Predictions of a model fitted to DFT for possibly hypothetical materials

ML-r²SCAN with HSE06 band edges predicts that a magnesium dopant on a sodium site (Mg_Na) in Na2UF8 in I4/mmm, tetragonal (in the growth limit that most favours this defect) (remark: further charges may be stable) has a formation energy with Fermi level in mid gap of -0.27 eV. ML-DFT (r2SCAN) gives a crystalline Hf3V gate electrode on ZrO2 (remark: a learned potential made the glass; this method failed a lab check) an effective work function of 3.59 eV. ML-r²SCAN+rVV10 gives amorphous S0.94In0.06 (remark: a learned potential made the glass) a density of 2.28 g/cm³. ML-HSE06 with spin–orbit coupling predicts that the junction between AlSb0.4375As0.5625 and Zn0.6875Hg0.3125Se (substrate: InAs0.5625P0.4375(001)) (remark: this method failed a lab check) has an electron barrier from the first layer into the second of -0.93 eV. ML-DFT (r2SCAN) gives a (201)-oriented surface of TaCr5WBi in Pmm2, orthorhombic a surface energy of 2.01 J/m2. ML-r²SCAN+rVV10 with HSE06 band edges gives the perovskite YScO3(001)/monoclinic Al2O3(100) interface a valence offset (film less substrate) of 0.41 eV. ML-DFT (r2SCAN) predicts that RhHf on amorphous Al2O3 (remark: a learned potential made the glass; this method failed a lab check) has an effective work function of 3.90 eV. ML-DFT (r2SCAN) gives Pa3Mg3PdSi2 in Pm, monoclinic an energy of formation of -0.41 eV/atom. ML-r²SCAN+U gives SbMnV2O7 in C2, monoclinic a hole mass of 4.0 m_e. ML-DFT (r2SCAN) gives a crystalline Hf3TiN4 gate electrode on ZrO2, interfacial oxygen 2 nm⁻² (remark: a learned potential made the glass) a unrelaxed work of separation of 4.59 J/m². ML-DFT (r2SCAN) predicts that crystalline MoAlN2 on amorphous HfO2 with 4.5 O/nm² between them (remark: a learned potential made the glass) has a unrelaxed work of separation of 4.55 J/m². ML-DFT (r2SCAN) predicts that Y4AgGa3 in C2/m, monoclinic has a bulk modulus of 69 GPa. ML-DFT (r2SCAN) predicts that TaZr5HgBi in Cmcm, orthorhombic has an estimated band gap of 0.00 eV. ML-r²SCAN+rVV10 predicts that amorphous Nb50Ta45Si5 oxide (remark: a learned potential made the glass) has a Young's modulus of 74 GPa. ML-r²SCAN+rVV10 with HSE06 band edges predicts that the cubic CsF(100)/orthorhombic BaGeO3(001) interface has a valence offset (film less substrate) of -1.08 eV. ML-DFT (r2SCAN) gives Ho4RhIn in F-43m, cubic a shear modulus of 33.6 GPa. ML-r²SCAN with HSE06 band edges gives the fluorine vacancy (V_F) in CuNiF7 in Imma, orthorhombic (in the growth limit that most favours this defect) (remark: further charges may be stable) a formation energy with Fermi level in mid gap of 0.46 eV. ML-DFT (r2SCAN) gives a (101)-oriented surface of Mg2IrPd in P4/mmm, tetragonal a surface energy of 1.79 J/m2. ML-hybrid DFT (HSE06) gives CaFeHf(PO4)3 in R3c, rhombohedral an estimated band gap of 4.29 eV. ML-DFT (r2SCAN) gives GaVO4 in Pnc2 a mean electron mass of 4.6 m_e. ML-r²SCAN+rVV10 with HSE06 band edges gives monolayer BiOCl on Cd(10-10) (remark: this method failed a lab check) an electron barrier of -0.29 eV. an ML model of a learned potential gives amorphous S0.38As0.22Ga0.22Ge0.18 a density of 3.90 g/cm³. an ML model of a dielectric-dependent hybrid with spin–orbit coupling predicts that the junction between PbTi0.75Zr0.25O3 and BaTiO3 (substrate: BiLuO3(001)) (remark: this method failed a lab check) has an electron barrier from the first layer into the second of -0.05 eV. ML-DFT (r2SCAN) predicts that Mg3Sn in P6_3/mmc, hexagonal has an estimated band gap of 0.00 eV. ML-r²SCAN+rVV10 gives cubic Y2O3(110) on top of cubic GaAs(100) (remark: this method failed a lab check) a work of separation of 1.23 J/m². ML-r²SCAN+rVV10 gives amorphous Ga0.45Sn0.27Al0.18Zn0.1Ox (remark: a learned potential made the glass) a density of 5.42 g/cm³. ML-DFT-PBEsol predicts that RbTiCdAs2 in Ibca, orthorhombic has an energy of formation of -0.53 eV/atom. ML-DFT (r2SCAN) predicts that a (001)-oriented surface of Fe4Al3Si in C2/m, monoclinic has a work function of 4.34 eV. ML-DFT (r2SCAN) gives BaCo2GePt2S7 in P2_12_12_1, orthorhombic (for T = 300 K) an isotopically pure lattice thermal conductivity of 1.79 W/(m K). ML-r²SCAN+rVV10 predicts that KNaBi2Te4 in R-3m, rhombohedral has a bulk modulus of 30.6 GPa. ML-r²SCAN+rVV10 predicts that K4Pd(PO4)2 in P-1, triclinic has an energy of formation of -2.23 eV/atom. ML-DFT (r2SCAN) gives a (20-3)-oriented surface of Sc6PdAs2S3 in C2/m, monoclinic a work function of 3.40 eV.